# Surrogate-model predictions for materials that may not exist

1. (100) cubic YTh₃As₄ surface (space group Pm-3m, cubic): an ML model of the study of adsorption in HSE06+D4 (starting from r²SCAN's structures) adsorption energy of N by HSE06+D4 -0.4 eV
2. (101) orthorhombic UWO₅ surface (space group Pcca, orthorhombic): an ML model of the study of adsorption in HSE06+D4 (starting from r²SCAN's structures) adsorption energy of F by HSE06+D4 -1.5 eV
3. (0001) hexagonal Ti₂TaSi₆ surface (space group P6₂22, hexagonal): ML-RPBE adsorption energy of H by RPBE -0.2 eV
4. (110) tetragonal FrMn₄Cl₉ surface (space group I4₁/a, tetragonal): an ML model of the study of adsorption in HSE06 (starting from r²SCAN+rVV10's structures) adsorption energy of O by HSE06 2.2 eV
5. Te5Sb4S (space group I4/mmm), (001) surface: an ML model of the study of adsorption in HSE06 (starting from r²SCAN's structures) adsorption energy of S by HSE06 0.9 eV
6. (311) orthorhombic Ba₁₂Nb₅Bi₃P₁₀ surface (space group Cmmm, orthorhombic): ML-BEEF-vdW, on RPBE's structures adsorption energy of H by BEEF-vdW -0.5 eV
7. RbIrIO6 (space group P312), (0001) surface: ML-r²SCAN adsorption energy of N by r2SCAN 2.7 eV
8. Mo3Mn3Si2 (space group R32), (10-11) surface: ML-RPBE adsorption energy of O by RPBE -1.3 eV
9. YAu2Ga2 (space group Cmcm), (010) surface: ML-RPBE adsorption energy of OH by RPBE -0.6 eV
10. (001) tetragonal InRu₂P₂ surface (space group I4/mmm, tetragonal): an ML model of the study of adsorption in HSE06+D4 (starting from r²SCAN+rVV10's structures) adsorption energy of H by HSE06+D4 0.0 eV
11. (0001) hexagonal La₃GaPb₂ surface (space group P6/mmm, hexagonal): ML-RPBE adsorption energy of N by RPBE -1.6 eV
12. (001) monoclinic Zn₁₃Cu₉Ni surface (space group C2/m, monoclinic): an ML model of the study of adsorption in HSE06+D4 (starting from r²SCAN's structures) adsorption energy of CO by HSE06+D4 -0.7 eV